Machine-learning estimates, not calculations

* CaF2, F-site Se with an adjacent F vacancy, q = -2, fluorite-type: ML-r2SCAN migration barrier 3.51 eV
* ZnSe [F-43m], Ge_Zn–V_Zn pair in charge state -2, zinc-blende: estimated r2SCAN hopping barrier for long-range diffusion 1.6 eV
* ZrO2 [P21/c], diffusing As interstitials in the +3 charge state, monoclinic: ML-r2SCAN kinetic barrier to long-range diffusion 3.04 eV
* BN [F-43m], Be hopping via vacancies, zinc-blende, on B's site, paired with a vacancy of B, charge -4: ML-r2SCAN migration barrier 2.95 eV